Rough figures, taken from calculations and perturbed at random.

For a system consisting of tetragonal NiSi3P4(100) with an orthorhombic Co2Si(100) overlayer (remark: this method failed a lab check: work of separation), the approximate r2SCAN+rVV10 work per unit area to separate the interface into two free surfaces is 3.9 J/m^2.
With the approximate r2SCAN+rVV10 functional, the reversible work per unit area to separate the interface into two free surfaces for orthorhombic perovskite-type LaScO3(100) covered by Hf(0001) (remark: this method failed a lab check: a work of adhesion's change between two substrates) works out to about 2.5 J/m^2.
Checked the approximate r2SCAN+rVV10 work per unit area to separate the interface into two free surfaces for Fm-3m Co2MnAl(100) on I41/amd Sn(110) and got 3.3 J/m^2.
Entry for cubic Lu2O3(110) with an orthorhombic LaYO3(100) overlayer: approximate r2SCAN+rVV10 work per unit area to separate the interface into two free surfaces = 0.65 J/m^2.
Question: For orthorhombic Ca3AsN(110) with a rhombohedral RbDyO2(0001) overlayer, what is the work per unit area to separate the interface into two free surfaces in approximate r2SCAN+rVV10? Answer: about 0.34 J/m^2.
Within the approximate r2SCAN+rVV10 approximation, the work per unit area to separate the interface into two free surfaces for monoclinic ScNbO4(010) with a monoclinic Ta2O5(111) overlayer takes the value about 0.96 J/m^2.
As for P63/mmc Na3As(0001) on R-3m Sb2Te3(0001), the work per unit area to separate the interface into two free surfaces with approximate r2SCAN+rVV10 comes out at 0.5 J/m^2.
Approximate r2SCAN+rVV10 puts the work per unit area to separate the interface into two free surfaces for orthorhombic Y3TaO7(010) with an orthorhombic Bi2TeO6(010) overlayer at 1.78 J/m^2.
In the approximate r2SCAN+rVV10 description of F-43m BeTe(110) on Fm-3m CrN(100), the work per unit area to separate the interface into two free surfaces is about 0.88 J/m^2.
The work per unit area to separate the interface into two free surfaces that approximate r2SCAN+rVV10 assigns to CrB-type TaB(001) with a WC-type MoP(10-11) overlayer is about 5.56 J/m^2.
Modelling zircon-type YVO4(110) with a cubic HfN(100) overlayer (remark: this method failed a lab check: work of separation) with approximate r2SCAN+rVV10, one finds that the work per unit area to separate the interface into two free surfaces is 2.14 J/m^2.
In approximate r2SCAN+rVV10, the work per unit area to separate the interface into two free surfaces associated with R-3m KErS2(10-14) on Pnma SrCaSn(001) is about 0.46 J/m^2.
Method: approximate r2SCAN+rVV10; property: work per unit area to separate the interface into two free surfaces; structure: Fddd TiGe2(010) on Pnma GeS(100) (remark: this method failed a lab check: work of separation); value: about 1.4 J/m^2.
Result for orthorhombic Ag2BaSnS4(001) with a cubic TaN(100) overlayer (remark: this method failed a lab check: work of separation), approximate r2SCAN+rVV10 level, work per unit area to separate the interface into two free surfaces: about 1.25 J/m^2.
If you need the work per unit area to separate the interface into two free surfaces for orthorhombic LaInO3(100) with a tetragonal BaTiO3(110) overlayer, approximate r2SCAN+rVV10 gives 2.20 J/m^2.
